Machine-learning estimates, not calculations

monoclinic ZrO2, Ba replacing a Zr atom paired with Ta in place of one Zr atom; ML-predicted HSE06; defect-pair binding energy for Ba_Zr(-2) + Ta_Zr(+1) → Ba_Zr–Ta_Zr(-1): 0.54 eV
o-HfO2 in Pca21, Li_Hf-O_i complex; ML-estimated HSE06; binding energy (positive if they attract) (Fermi level at the conduction band's bottom): -0.27 eV
4H-SiC, single O atom replacing C in the first coordination shell of Sn at a site normally held by Si; ML-estimated HSE06; neutral-state association energy: 1.14 eV
corundum (Al2O3), complex of one Ag atom in place of a host Al atom and the La_Al substitutional defect at nearest-neighbour separation; estimated HSE06; stabilization energy of the pair in Ag_Al(-2) + La_Al(0) → Ag_Al–La_Al(-2): 0.29 eV
β-Si3N4, lutetium substituting for silicon next to sulfur on the nitrogen site; ML-HSE06; binding energy for all-neutral constituents: 4.72 eV
alpha-quartz SiO2 in P3221, B on the Si sublattice adjacent to one Cu atom in an interstitial position; ML-predicted HSE06; binding energy (positive if they attract) (between neutral defects): 6.24 eV
wurtzite AlN, nearest-neighbor pair of Zn replacing an Al atom and a Re_Al substitution; ML-predicted HSE06; pair binding energy (Re_Al(0) + Zn_Al(-1) → Re_Al–Zn_Al(-1)): 0.16 eV